# Surrogate-model predictions for real and hypothetical materials (not simulated directly)

compound, method, n-type Schottky barrier height [eV]
NiAl(110)–Sr-terminated SrSnO₃(010) interface, ML-r2SCAN+rVV10 with HSE06 band edges, 0.04